orthorhombic gallium orthotantalate [Pnc2, no. 30], O_{i}; ML-r2SCAN with HSE06 band edges (remark: further charges may be stable); transition level above valence band (+1/0) 1.40 eV
Na(110) deposited on AlF3(10−10); ML-r2SCAN+rVV10 with HSE06 band edges; electron barrier 1.83 eV
monoclinic Zn3GeP2Te2 [Cc, no. 9], temperature: 300; ML-r2SCAN+rVV10; mean lattice thermal conductivity with one isotope of each element at 300 K by the Boltzmann equation in r2SCAN 13.7 W/(m K)
rhombohedral scandium gallium sulfide Sc3GaS6 [R3, no. 146], Ga_{S}; ML-r2SCAN with HSE06 band edges (remark: further charges may be stable); transition level above valence band (+1/0) 2.10 eV
tetragonal Be2GeTe3(100) [P4_2/mnm, no. 136]; ML-r2SCAN; surface energy 0.24 J/m2
monoclinic Mg2Si2As3P(30-1) [C2, no. 5]; ML-r2SCAN; ionization potential 5.42 eV
monolayer WSSe (S side down) on Cu(100); ML-r2SCAN+rVV10 with HSE06 band edges (remark: this method failed a lab check); electron barrier 0.50 eV
junction between PbHfO3 and SrHfxSn1−xO3 (x = 0.5), (001) orientation, at the in-plane lattice constant of LaSc0.25In0.75O3; an ML model of a dielectric-dependent hybrid+SOC (remark: this method failed a lab check); hole barrier from the first layer into the second 1.33 eV
Ga19Ge9Se29Te43 glass; an ML model of a learned potential; density 5.04 g/cm³
junction between SrxPb1−xSnO3 (x = 0.5) and KTaxNb1−xO3 (x = 0.75), (001) orientation, at the in-plane lattice constant of BaHf0.25Ti0.75O3; an ML model of a dielectric-dependent hybrid+SOC (remark: this method failed a lab check); hole barrier from the first layer into the second 0.45 eV
Zr5AlSi3 [P63/mcm], (10-10) surface; ML-r2SCAN; surface energy 1.81 J/m2
V(110) contact to PtS2 monolayer; ML-r2SCAN+rVV10; unrelaxed work of separation 5.02 J/m²
Sn3TeS8 [R-3m]; ML-r2SCAN+rVV10; bulk modulus 34.2 GPa
Pt(001) on HfGeO4(001) (scheelite structure); ML-r2SCAN+rVV10 with HSE06 band edges; electron barrier 2.46 eV
monoclinic uranium chromium oxide U7CrO24 [P2_1/c, no. 14]; ML-r2SCAN+U; estimated band gap 2.03 eV
BeAl2O4(100) (Pnma)/TiO2(101) (P4_2/mnm) heterojunction, fit 2; ML-r2SCAN+rVV10 with HSE06 band edges; valence offset (film less substrate) -0.45 eV
monoclinic copper indium tin selenide CuInSnSe3 [P2_1/m, no. 11]; ML-r2SCAN; hole mass 0.71 m_e
Re(0001) deposited on MoB2(01−12); ML-r2SCAN+rVV10 (remark: this method failed a lab check); work of separation 4.33 J/m²
Pd(100) contact to PtS2 monolayer; ML-r2SCAN+rVV10; unrelaxed work of separation 1.88 J/m²
monolayer HfS2 on VN(100); ML-r2SCAN+rVV10; unrelaxed work of separation 0.75 J/m²
SiSrOxNy glass (Si:Sr = 96:4, O:N = 87:13); ML-r2SCAN (remark: a learned potential made the glass); estimated gap with tail states 3.89 eV
Rb2NaNbS4 [Fddd]; ML-G0W0 with spin-orbit coupling; estimated band gap 4.30 eV
β-AlIn0.25Ga0.75O3/β-AlGaO3 on β-Ga2O3(−201); an ML model of a dielectric-dependent hybrid+SOC (remark: this method failed a lab check); electron barrier from the first layer into the second 0.18 eV
amorphous Sr39Zr32La29 oxide; ML-r2SCAN (remark: a learned potential made the glass); static dielectric constant 19.6
Ca2ScSbO6 [P21/m], (10-1) surface; ML-r2SCAN; surface energy 1.33 J/m2
Pnnm CaBr2(100) on P42/mnm SnO2(101); ML-r2SCAN+rVV10 with HSE06 band edges; valence offset (film less substrate) 1.15 eV
a-SiO2/a-HfO2 (oxide layer: 75% Ce + 25% Ge); ML-r2SCAN (remark: a learned potential made the glass; this method failed a lab check; the HfO2 is largely crystalline); threshold shift -0.467 V
ZrIr2 on InGaP2(110); ML-r2SCAN with HSE06 band edges (remark: this method failed a lab check); electron barrier 0.66 eV
IrP3 [Im-3], Ir and P on each other's sites, charge: 0; ML-r2SCAN; energy to exchange two nearby atoms 5.47 eV
monoclinic InB5O8(OH)2 [C2, no. 5], In_{H}; ML-r2SCAN with HSE06 band edges (remark: further charges may be stable); transition level above valence band (+1/0) 3.24 eV
TlAgGa2Cl8 [R32]; ML-r2SCAN+rVV10; electron effective mass 0.96 m_e
P63mc CuI(11-20) on Cmcm Ta3N5(001); ML-r2SCAN+rVV10 with HSE06 band edges; valence offset (film less substrate) 0.97 eV